Estimates from a network trained on simulations

crystal & functional & remark & W_sep [J m⁻²] \\
\hline
bilayer PdO2 & ML-r²SCAN+rVV10 & this method failed a lab check & 0.384 \\
bilayer MoNCl3 & ML-r²SCAN+rVV10 & this method failed a lab check & 0.161 \\